Provenance: each value below was estimated by a machine-learned model emulating the named method, and none was calculated or measured. Some random noise has been added.

The short answer is that the surrogate HSE06 total neutral-cluster binding energy for the vacancy-dopant cluster InC2V in Si (Fd-3m) is about 2.54 eV.
In this work, the neutral-pair binding energy for Ge (Fd-3m) with substitutional Hf on the Ge site sitting right next to Y on the Ge sublattice at the surrogate HSE06 level is 2.1 eV.
What does surrogate HSE06 give for the pairing energy (isolated neutral defects minus neutral pair, positive if bound) of a single Cr interstitial adjacent to substitutional Ru on the Ge site in SiGe (F-43m)? about 1.7 eV.
For SiGe (F-43m) with the Ge monovacancy sitting right next to Fe at a site normally held by Si, surrogate HSE06 gives the binding energy (neutral pair relative to its separate neutral parts, positive if bound) as about 2.08 eV.
The surrogate HSE06 data give the neutral complex binding energy for an extra Ta atom between lattice sites and the Au_i defect on neighbouring sites in SiGe, ordered as zinc blende (the real alloy is random) as 0.9 eV.
With exchange and correlation described by surrogate HSE06, the total cluster binding energy for the vacancy-centred Sn2SbV cluster in Ge (Fd-3m) (remark: all defects neutral) is 2.8 eV.
For reference, the surrogate HSE06 attachment energy (one extra neutral interstitial joining a neutral cluster, positive if bound) for the Au_i defect trapped by a vacant site bordered by one P in substitutional positions in germanium is about 4.8 eV.
Within surrogate HSE06, the pairing energy (isolated neutral defects minus neutral pair, positive if bound) for Sb substituting for Si and an extra Ni atom between lattice sites in adjacent positions in the SiGe lattice comes to 0.5 eV.
If surrogate HSE06 is used for the W_Ge substitutional defect next to the Ba-on-Ge substitution in SiGe, the resulting pairing energy (isolated neutral defects minus neutral pair, positive if bound) is 1.0 eV.
In the case of a defect pair in germanium with one B atom in an interstitial position next to one Cl atom in an interstitial position, the pair stabilization energy (energy saved by combining two neutral defects into a neutral complex) from surrogate HSE06 is 1.4 eV.
For an extra Al atom between lattice sites bound to a vacancy with four Ga on neighbouring lattice sites in Ge (remark: all defects neutral), the stepwise interstitial binding energy expected from surrogate HSE06 is about 3.85 eV.
The value we adopt for the surrogate HSE06 total binding energy (fully separated minus clustered, neutral charge states throughout) of a single GaP2V defect in Si (Fd-3m) is about 4.92 eV.
Surrogate HSE06 binding energy for a complex of substitutional Ru on the Si site and the Cd_Si substitutional defect at nearest-neighbour separation in Si (remark: all defects neutral): 0.5 eV.
According to surrogate HSE06, the binding energy (neutral pair relative to its separate neutral parts, positive if bound) for an interstitial B atom adjacent to substitutional Na on the Ge site in germanium equals 4.56 eV.
For reference, the surrogate HSE06 pair binding energy for Cu occupying one Ge site in the first coordination shell of substitutional Nb in Ge (remark: all defects neutral) is 1.37 eV.
